# Output of a DFT surrogate for known or invented materials (not calculations)

## glassy Sn0.73Zn0.2W0.07O1.87
ML-DFT (r2SCAN) results
remark: a learned potential made the glass
DC dielectric constant: 14.9

## glassy Al0.51La0.32Si0.11Ga0.06O1.55
ML-DFT (r2SCAN) results
remark: a learned potential made the glass
DC dielectric constant: 13.2

## glassy silicon aluminum yttrium oxynitride (Si0.5Al0.25Y0.25O1.597N0.102)
ML-DFT (r2SCAN) results
remark: a learned potential made the glass
DC dielectric constant: 8.5

## amorphous Zn61Ga26Hf13 oxide
ML-DFT (r2SCAN) results
remark: a learned potential made the glass
DC dielectric constant: 13.6